Properties predicted by machine learning for materials that may not exist (not first-principles results):

S$_{18}$Te$_{82}$ glass by ML-r2SCAN with HSE06's shift (remark: a learned potential made the glass; this method failed a lab check) -> estimated Tauc gap 0.52 eV
Ag$_{37}$Ge$_{19}$Te$_{44}$ glass by ML-r2SCAN with HSE06's shift (remark: a learned potential made the glass; this method failed a lab check) -> estimated Tauc gap 0.55 eV
Sr$_{0.54}$Ta$_{0.46}$O$_{1.69}$ glass by ML-r2SCAN with HSE06's shift (remark: a learned potential made the glass; this method failed a lab check) -> estimated Tauc gap 5.22 eV
Ge$_{10}$P$_{2}$Te$_{88}$ glass by ML-r2SCAN with HSE06's shift (remark: a learned potential made the glass; this method failed a lab check) -> estimated Tauc gap 0.53 eV
amorphous Hf66Ba34 oxide by ML-r2SCAN with HSE06's shift (remark: a learned potential made the glass; this method failed a lab check) -> estimated Tauc gap 5.40 eV
amorphous Sb18As18Se53Te11 by ML-r2SCAN with HSE06's shift (remark: a learned potential made the glass; this method failed a lab check) -> estimated Tauc gap 1.21 eV
Ge$_{26}$Se$_{26}$Te$_{48}$ glass by ML-r2SCAN with HSE06's shift (remark: a learned potential made the glass; this method failed a lab check) -> estimated Tauc gap 0.83 eV
Te$_{0.53}$Si$_{0.3}$Al$_{0.17}$O$_{1.915}$ glass by ML-r2SCAN with HSE06's shift (remark: a learned potential made the glass; this method failed a lab check) -> estimated Tauc gap 3.86 eV
B$_{0.5}$Si$_{0.36}$Ge$_{0.07}$Hf$_{0.07}$O$_{1.75}$ glass by ML-r2SCAN with HSE06's shift (remark: a learned potential made the glass; this method failed a lab check) -> estimated Tauc gap 6.63 eV
Zr$_{0.54}$La$_{0.18}$Nb$_{0.14}$Y$_{0.14}$O$_{1.91}$ glass by ML-r2SCAN with HSE06's shift (remark: a learned potential made the glass; this method failed a lab check) -> estimated Tauc gap 4.66 eV
Ti$_{0.54}$Al$_{0.23}$Hf$_{0.23}$O$_{1.885}$ glass by ML-r2SCAN with HSE06's shift (remark: a learned potential made the glass; this method failed a lab check) -> estimated Tauc gap 4.17 eV
amorphous Zr60Nb26Al14 oxide by ML-r2SCAN with HSE06's shift (remark: a learned potential made the glass; this method failed a lab check) -> estimated Tauc gap 4.44 eV
Al$_{0.55}$P$_{0.32}$Zr$_{0.13}$O$_{1.885}$ glass by ML-r2SCAN with HSE06's shift (remark: a learned potential made the glass; this method failed a lab check) -> estimated Tauc gap 5.79 eV
amorphous Ta51La49 oxide by ML-r2SCAN with HSE06's shift (remark: a learned potential made the glass; this method failed a lab check) -> estimated Tauc gap 5.08 eV
La$_{0.35}$Ba$_{0.28}$Zn$_{0.22}$Si$_{0.15}$O$_{1.325}$ glass by ML-r2SCAN with HSE06's shift (remark: a learned potential made the glass; this method failed a lab check) -> estimated Tauc gap 4.52 eV
Hf$_{0.5}$Zr$_{0.3}$Ti$_{0.2}$O$_{2}$ glass by ML-r2SCAN with HSE06's shift (remark: a learned potential made the glass; this method failed a lab check) -> estimated Tauc gap 4.37 eV
amorphous La36Al28Si28Ca8 oxynitride with 50% N by ML-r2SCAN with HSE06's shift (remark: a learned potential made the glass; this method failed a lab check) -> estimated Tauc gap 3.80 eV
AlSiO$_{x}$N$_{y}$ glass (Al:Si = 68:32, O:N = 72:28) by ML-r2SCAN with HSE06's shift (remark: a learned potential made the glass; this method failed a lab check) -> estimated Tauc gap 5.17 eV
Ag$_{4}$Se$_{27}$Te$_{69}$ glass by ML-r2SCAN with HSE06's shift (remark: a learned potential made the glass; this method failed a lab check) -> estimated Tauc gap 0.48 eV
Ge$_{3}$Se$_{18}$Te$_{79}$ glass by ML-r2SCAN with HSE06's shift (remark: a learned potential made the glass; this method failed a lab check) -> estimated Tauc gap 0.56 eV
AlBaSiO$_{x}$N$_{y}$ glass (Al:Ba:Si = 50:38:12, O:N = 66:34) by ML-r2SCAN with HSE06's shift (remark: a learned potential made the glass; this method failed a lab check) -> estimated Tauc gap 3.68 eV
Te$_{0.49}$Si$_{0.32}$Zr$_{0.19}$O$_{2}$ glass by ML-r2SCAN with HSE06's shift (remark: a learned potential made the glass; this method failed a lab check) -> estimated Tauc gap 3.91 eV
Ge$_{37}$S$_{13}$Te$_{50}$ glass by ML-r2SCAN with HSE06's shift (remark: a learned potential made the glass; this method failed a lab check) -> estimated Tauc gap 0.54 eV
Si$_{0.68}$Y$_{0.27}$Al$_{0.05}$O$_{1.84}$ glass by ML-r2SCAN with HSE06's shift (remark: a learned potential made the glass; this method failed a lab check) -> estimated Tauc gap 6.57 eV